# Approximate values from a learned model for real and hypothetical materials

When the (110) surface of AgYHfS4 (Imma) is calculated with ML-r²SCAN, the specific surface energy is 0.61 J/m2.